formula, space group, functional, result
trigonal Co3FeTi2(10-12) surface, "P-3m1, #164", an ML model of the study of adsorption in HSE06+D4 (starting from r2SCAN+rVV10's structures), HSE06-D4 E_ad of H -1.03 eV
monoclinic RhNb2Te6(20-1) surface, "C2/m, #12", ML-r2SCAN meta-GGA, energy of fluorine adsorption with the regularized-restored SCAN (r²SCAN) functional 0.21 eV